Surrogate-model predictions for known or invented materials (not simulated directly)

amorphous Zr81Cu19 oxide | ML-r2SCAN with HSE06's shift (remark: a learned potential made the glass; this method failed a lab check) | estimated E_Tauc 4.38 eV